Formula & Space group & Method & Electron effective mass along [001] [m_0] \\
\hline
C3H8N2O6Zn & P2_12_12_1, #19 & ML-r2SCAN+rVV10 & 6.0 \\
K2SrPaTe4 & P2/m & ML-r2SCAN+rVV10 & 6.6 \\
BaZnS2 & Pnma, #62 & ML-r2SCAN & 0.78 \\
Rb3Y2Cl9 & P6_3/mmc, #194 & ML-r2SCAN+rVV10 & 3.8 \\
CdNpBr6 & C2/m, #12 & ML-r2SCAN+rVV10 & 7.2 \\
CsRb2PdF5 & P4/mbm & ML-r2SCAN & 21.7 \\
Cs3In5Si4O14 & P-6m2, #187 & ML-r2SCAN & 0.62 \\
Sr3CaSb2F2 & Cmce, #64 & ML-r2SCAN+rVV10 & 0.61 \\